{"formula": "orthorhombic SrZrO₃(001) on CuScO₂(101̄0)", "xc": "ML-r²SCAN+rVV10 with HSE06 band edges", "conduction band offset (SrZrO₃ relative to CuScO₂) [eV]": -0.4}
{"formula": "Cs₂TeCl₆(110) on B₄C(010)", "xc": "ML-r²SCAN+rVV10 with HSE06 band edges", "conduction band offset (Cs₂TeCl₆ relative to B₄C) [eV]": -1.4}
{"formula": "K₃Sb(101̄1) on AlGaN₂(100) [wurtzite (11-20)]", "xc": "ML-r²SCAN+rVV10 with HSE06 band edges", "conduction band offset (K₃Sb relative to AlGaN₂) [eV]": -1.6}
{"formula": "rhombohedral LaAlO₃(101̄4) on Mg₃P₂O₈(011)", "xc": "ML-r²SCAN+rVV10 with HSE06 band edges", "conduction band offset (LaAlO₃ relative to Mg₃P₂O₈) [eV]": -1.0}
{"formula": "F-43m AlAs(100) on F-43m CdSe(110)", "xc": "ML-r²SCAN+rVV10 with HSE06 band edges", "conduction band offset (AlAs relative to CdSe) [eV]": 1.1}
{"formula": "GaP(111)B on CdZnTe₂(001) [zincblende (100)]", "xc": "ML-r²SCAN+rVV10 with HSE06 band edges", "conduction band offset (GaP relative to CdZnTe₂) [eV]": 0.6}
{"formula": "P-3m1 CaMg2Bi2(0001) on Ia-3d Y3Al5O12(110)", "xc": "ML-r²SCAN+rVV10 with HSE06 band edges", "conduction band offset (CaMg₂Bi₂ relative to Y₃Al₅O₁₂) [eV]": -0.6}
{"formula": "R-3m MgAl2Se4(0001) on F-43m InAs(110), fit 2", "xc": "ML-r²SCAN+rVV10 with HSE06 band edges", "conduction band offset (MgAl₂Se₄ relative to InAs) [eV]": 1.3}
{"formula": "RuSe₂(100) on CoAl₂O₄(100), lattice match 2", "xc": "ML-r²SCAN+rVV10 with HSE06 band edges", "conduction band offset (RuSe₂ relative to CoAl₂O₄) [eV]": -2.8}
{"formula": "Ca₂SiO₄(100) on BeSe(110)", "xc": "ML-r²SCAN+rVV10 with HSE06 band edges", "conduction band offset (Ca₂SiO₄ relative to BeSe) [eV]": 1.5}
{"formula": "SrCaGe(001) on GaS(0001)", "xc": "ML-r²SCAN+rVV10 with HSE06 band edges", "conduction band offset (SrCaGe relative to GaS) [eV]": 0.6}
{"formula": "cubic C(110) on rhombohedral MoS₂(0001)", "xc": "ML-r²SCAN+rVV10 with HSE06 band edges", "conduction band offset (C relative to MoS₂) [eV]": 2.8}
{"formula": "cubic CdS(110) on NbFeSb(110)", "xc": "ML-r²SCAN+rVV10 with HSE06 band edges", "conduction band offset (CdS relative to NbFeSb) [eV]": -0.6}
{"formula": "AlAsO₄(0001) on InF₃(101̄4)", "xc": "ML-r²SCAN+rVV10 with HSE06 band edges", "conduction band offset (AlAsO₄ relative to InF₃) [eV]": 1.5}
{"formula": "CaS(100) on CuGaSe₂(110)", "xc": "ML-r²SCAN+rVV10 with HSE06 band edges", "conduction band offset (CaS relative to CuGaSe₂) [eV]": 0.9}
{"formula": "CaS(100) on Ba₄Sb₂O(101)", "xc": "ML-r²SCAN+rVV10 with HSE06 band edges", "conduction band offset (CaS relative to Ba₄Sb₂O) [eV]": 0.4}